Machine-learning estimates, not calculations

## P63mc MgTe(11-20) on I41/a BaMoO4(112)
estimated r2SCAN+rVV10 results
work of separation W_sep: 0.65 J m⁻²

## YbSi2(11-21)/NaHoS2(10-14) interface
estimated r2SCAN+rVV10 results
remark: this method failed a lab check: work of separation
work of separation W_sep: 0.86 J m⁻²

## Co2FeAl(100)/DyNiSb(100) interface
estimated r2SCAN+rVV10 results
remark: this method failed a lab check: work of separation
work of separation W_sep: 3.04 J m⁻²

## CoSi(100)/rhombohedral GeTe(11-20) interface
estimated r2SCAN+rVV10 results
remark: this method failed a lab check: work of separation
work of separation W_sep: 1.5 J m⁻²

## Pt2Ge3(201)/MgCu2(100) interface
estimated r2SCAN+rVV10 results
work of separation W_sep: 2.43 J m⁻²

## SnSe2(0001)/MgAl2C2(0001) interface
estimated r2SCAN+rVV10 results
work of separation W_sep: 0.66 J m⁻²

## CuGaS2(110)/c-BN(110) interface
estimated r2SCAN+rVV10 results
work of separation W_sep: 0.75 J m⁻²

## RbDyS2(11-20)/NaHoS2(0001) interface
estimated r2SCAN+rVV10 results
work of separation W_sep: 0.6 J m⁻²